formula	theory	remark	ΔEf [eV/atom]
non-crystalline As20Te24Se56 (at.%)	ML-r2SCAN+D3	a learned potential made the glass	0.05